Surrogate-model predictions

{"formula": "monoclinic HfO2", "case": "Lu_Hf substitutional defect as a nearest neighbour of the Cu-on-Hf substitution", "xc": "ML-estimated HSE06", "remark": "shallow levels aren't counted", "(0/-1) level measured from the valence band maximum [eV]": 0.88}
{"formula": "wurtzite GaN", "sg": "P63mc", "case": "complex of Sn substituting for Ga and W replacing a Ga atom", "xc": "ML-estimated HSE06", "remark": "shallow levels aren't counted", "transition level above valence band (+4/+3) [eV]": 0.71}
{"formula": "SiC", "sg": "P63mc", "case": "Sn migration by the vacancy mechanism, 4H, on C's site, paired with a vacancy of C, charge -2", "xc": "ML-predicted r2SCAN", "kinetic barrier to long-range diffusion [eV]": 4.39}
{"formula": "Si", "sg": "Fd-3m", "case": "C migration by the interstitial mechanism, diamond-cubic, charge -1", "xc": "ML-estimated r2SCAN", "migration barrier [eV]": 0.53}
{"formula": "monoclinic ZrO2", "sg": "P21/c", "case": "complex of a Ba_Zr substitution and tin at a zirconium site", "xc": "ML-estimated HSE06", "remark": "shallow levels aren't counted", "0/-2 level relative to the VBM [eV]": 1.74}
{"formula": "Al2O3", "sg": "R-3c", "case": "Ag interstitial in charge state 0, corundum", "xc": "ML-HSE06", "diffusion barrier [eV]": 1.32}